{"compound": "Ga0.8125In0.1875P/Ga0.5625Al0.4375As0.625P0.375 heterojunction on a (001) InP substrate", "method": "ML-HSE06 with spin–orbit coupling", "remark": "this method failed a lab check", "hole barrier from the first layer into the second [eV]": 0.03}
{"compound": "Li3P(10-11) grown on SnO(001)", "method": "ML-r2SCAN+rVV10 with HSE06 band edges", "valence offset (film less substrate) [eV]": -0.06}
{"compound": "Ca3HgTi4O12", "space_group": "P42212", "system": "Pr on Hg's site", "method": "ML-r2SCAN with HSE06 band edges", "remark": "further charges may be stable; 4f levels left out", "transition level above valence band (+1/0) [eV]": 3.35}
{"compound": "Nd(0001) contact on KF(100)", "method": "ML-r2SCAN+rVV10 with HSE06 band edges", "remark": "this method failed a lab check; 4f levels left out", "electron barrier [eV]": 0.93}
{"compound": "Hg2Ca6I5Cl15", "space_group": "P4/mbm", "method": "ML-r2SCAN+rVV10", "formation energy [eV/atom]": -1.84}
{"compound": "SiPdAs", "space_group": "Pnma", "system": "(101) slab", "method": "ML-DFT-r2SCAN", "adsorption energy of F by r2SCAN [eV]": -1.15}
{"compound": "Li4FeNbGe2O9(O2)", "space_group": "Pm", "method": "ML-DFT-r2SCAN", "formation energy [eV/atom]": -2.08}
{"compound": "RuAg4O4", "space_group": "C2/m", "system": "(20-1) slab", "method": "an ML model of the study of adsorption in HSE06 (starting from r2SCAN+rVV10's structures)", "adsorption energy of CO by HSE06 [eV]": -1.06}
{"compound": "CeSP4", "space_group": "P2_1/m", "method": "ML-DFT-HSE06", "predicted band gap [eV]": 0.73}
{"compound": "Al26GaP27", "space_group": "F-43m", "system": "(110) slab", "method": "ML-DFT-r2SCAN", "surface energy [J/m2]": 1.03}
{"compound": "Bi(0001) on Sn-terminated orthorhombic perovskite-type CaSnO3(010)", "method": "ML-r2SCAN+rVV10", "remark": "this method failed a lab check", "work of separation [J/m²]": 0.57}
{"compound": "P42/nmc ZrO2(001) on Pnma YCrO3(100)", "method": "ML-r2SCAN+rVV10", "remark": "this method failed a lab check", "work of separation [J/m²]": 2.48}